Estimates for ideal, clean interfaces

film of CoGe(110) on HoMg(100) by ML-r2SCAN+rVV10 -> work of separation 3.3 J/m²